Surrogate-model predictions

## polar orthorhombic HfO2, Mo_Hf-Ni_Hf pair
estimated HSE06 results
remark: shallow levels aren't counted
distance of the +3/+2 level below the conduction band: 5.74 eV

## β-Si3N4 [P63/m], Ag on Si's site next to interstitial Cr
surrogate HSE06 results
fixed-charge binding energy (q = -2): 2.82 eV

## diamond cubic Si, S at a Si site next to an extra, interstitial Cu atom
ML-predicted HSE06 results
binding energy (positive if they attract) (S_Si(0) + Cu_i(+1) → S_Si–Cu_i(+1)): 0.94 eV

## α-Al2O3, Sn occupying one Al site with Cd substituting for Al as its nearest neighbour
estimated HSE06 results
binding energy (positive if they attract) (Fermi level at mid-gap): 0.59 eV

## bixbyite In2O3, silicon at an oxygen site paired with an O_i interstitial
ML-estimated HSE06 results
stabilization energy of the pair in Si_O(+4) + O_i(0) → Si_O–O_i(+4): 3.32 eV

## Hf0.5Zr0.5O2 in hafnia's polar orthorhombic form, with Hf and Zr in alternate (001) planes, As-on-O substitution and W on the Hf sublattice side by side
ML-HSE06 results
remark: shallow levels aren't counted
E(-4/-5) − E_VBM: 5.5 eV

## zinc-blende InP, F_P-Ti_In pair
ML-predicted HSE06 results
binding energy for F_P(+1) + Ti_In(+1) → F_P–Ti_In(+2): 0.3 eV

## ZnTe [F-43m], Al_Zn-Si_Zn complex
surrogate HSE06 results
binding energy of the pair in charge state -1: 0.76 eV

## bulk 2H-WSe2, As replacing a Se atom paired with Sr at a W site
surrogate HSE06 results
remark: shallow levels aren't counted
transition level above valence band (+1/0): 0.22 eV

## C [Fd-3m], B on C's site next to interstitial Fe
ML-predicted HSE06 results
complex binding energy, B_C(-1) + Fe_i(+1) → B_C–Fe_i(0): 1.45 eV

## 4H-SiC [P63mc], interstitial Be beside N substituting for C
ML-HSE06 results
remark: shallow levels aren't counted
+3/+1 charge-state transition energy above the VBM: 1.23 eV

## rutile SnO2, Cu_Sn-In_Sn pair
estimated HSE06 results
association energy for Cu_Sn(-3) + In_Sn(-1) → Cu_Sn–In_Sn(-4): -1.11 eV